La2Mn4SPt [Amm2, no. 38]
functional: ML-r²SCAN
mean acoustic wave velocity: 2.43 km/s

AlLuSe3 [P4/mmm, no. 123]
functional: ML-r2SCAN+rVV10
estimated minimum vertical gap between the valence and conduction bands: 1.22 eV

AlInOS2 [Cmc2_1, no. 36], 300 K
functional: ML-r2SCAN+rVV10
median lifetime of heat-carrying phonons: 18.7 ps

Si2SeS3 [Pm, no. 6], V_{Si}⁰ center, Si-rich growth conditions
functional: ML-r2SCAN+rVV10
unrelaxed formation energy E_f: 6.3 eV